Machine-learning estimates, not calculations

Task: estimate the ML-r2SCAN+rVV10 result for a cubic GaN(100)/PbBrF(001) stack.
Answer: interfacial work of separation 0.31 J/m²